# Properties predicted by machine learning for known or invented materials (not first-principles results)

compound	space group	system	method	result
BaFeO7P2	P-1, triclinic	neutral iron monovacancy, at the Fe-rich extreme	ML-r2SCAN+U	formation energy E_f 3.20 eV
Sc5Ge4	P41212	-	ML-r2SCAN	plasma energy ħω_p 1.58 eV
AuIr2	Fd-3m, cubic	-	ML-r2SCAN	bulk elastic modulus 276 GPa
(10-12)-oriented C2MgNb3Ti4 surface	P63/mmc, hexagonal	-	an ML model of the study of adsorption in HSE06 (starting from r2SCAN's structures)	energy of hydrogen adsorption with the Heyd–Scuseria–Ernzerhof (HSE06) functional -1.34 eV